Rough figures, taken from calculations and perturbed at random

- monoclinic HfO2 in P21/c, interstitial F and N occupying one O site on neighbouring sites: approximate HSE06 (remark: N_O–F_i(+3) can rearrange into a lower defect; the host may rearrange around N_O–F_i(+3); N_O–F_i(+2) can rearrange into a lower defect; the host may rearrange around N_O–F_i(+2); N_O–F_i can rearrange into a lower defect) CBM-referenced depth of ε(+3/+2) 4.53 eV
- 4H-SiC, complex of arsenic in place of one silicon atom and an extra, interstitial nitrogen atom: approximate HSE06 (remark: N_i can rearrange into a lower defect) binding energy (positive if they attract) (As_Si(+1) + N_i(0) → As_Si–N_i(+1)) 0.35 eV